Approximate values: calculated results with some random noise added.

Within approximate DFT-r2SCAN, the (0/-) acceptor level above the valence band for a S_N-V_B pair in c-BN (remark: S_N–v_B(0) has rearranged away from the named sites) comes to about 1.88 eV.
Approximate r2SCAN+rVV10 with HSE06 band edges puts the valence band offset E_v(AlF3) − E_v(ZnSnAs2) for the aluminum fluoride (10-14) (R-3c)/zinc tin arsenide (110) (I-42d) interface at about -6.64 eV.
Note on Se in Ta at 600 K: most negative segregation energy with approximate DFT-r2SCAN is -2.9 eV.
Checked the approximate PBE0 pair binding energy for (C_O-C_O)^{4+} from C_O^{+} + C_O^{3+} (positive if bound) for a C_O-C_O pair in baddeleyite-type HfO2 (remark: C_O–C_O(+4) has rearranged away from the named sites; a level of C_O–C_O may be missing) and got 4.38 eV.
Method: approximate r2SCAN+rVV10 with HSE06 band edges; property: valence band offset E_v(BiTeI) − E_v(BiTeBr); structure: a bismuth tellurobromide/bismuth telluroiodide heterobilayer (remark: this method failed a lab check: barrier for holes); value: 0.44 eV.
The approximate PBE0 result for the (0/-) acceptor level above the valence band of Hf on Ge's site next to Y on Ge's site in alpha-quartz GeO2 (P3121) (remark: Hf_Ge–Y_Ge(0) is lower with its parts further apart; Hf_Ge–Y_Ge(-1) is lower with its parts further apart) is 2.57 eV.
For a system consisting of B substituting for Si on the film side of the a-Ti0.33(Si,Ge)0.67/Si0.5Ge0.5 contact (site 10, coordinated to 5 Ti, 2 Ge and 2 Si, sample 3), the approximate r2SCAN (VASP, relaxed) segregation energy ΔE_seg vs. bulk is about -0.3 eV.
Method: approximate HSE06 with spin–orbit coupling; property: valence band offset E_v(Al0.75Ga0.25Sb) − E_v(In0.5625Al0.4375Sb); structure: the interface of AlxGa1−xSb (x = 0.75) with InxAl1−xSb (x = 0.5625) (substrate: InAs0.625Sb0.375(001)); value: -0.08 eV.
System: an Al_Ga-C_N pair in wurtzite GaN (P6_3mc, no. 186); functional: approximate DFT-HSE06; (0/-) acceptor level below the conduction band: about 2.49 eV.
Within the approximate DFT-HSE06 approximation, the three-dimensional migration energy for Ru migration by the interstitial mechanism in SiC (F-43m, 3C, charge +2) takes the value 3.8 eV.
The entry for diffusion of the Zr_Au-V_Au complex in fcc Au records the approximate DFT-r2SCAN single-vacancy formation energy as about 0.51 eV.
Note on a solid solution of gold in cobalt at a temperature of 550 K: most negative segregation energy with approximate DFT-r2SCAN is -1.03 eV.
For a MoTeSe/hafnium disulfide heterobilayer, the conduction band offset E_c(MoTeSe) − E_c(HfS2) at the approximate r2SCAN+rVV10 with HSE06 band edges level of theory is 0.5 eV.
Approximate DFT-r2SCAN | diffusion of the Pd_Au-V_Au complex in fcc Au | highest TS energy among impurity hops | about 1.4 eV
Applied to the interface of indium arsenide with InAs1−xPx (x = 0.1875) (substrate: GaSb(001)), approximate HSE06 with spin–orbit coupling gives the conduction band offset E_c(InAs0.8125P0.1875) − E_c(InAs) as about 0.04 eV.
